Rough figures, taken from calculations and perturbed at random

formula  case  method  binding energy (positive if they attract) (between neutral defects) [eV]
diamond-cubic Ge  Si on Ge's site next to interstitial H  approximate HSE06  0.14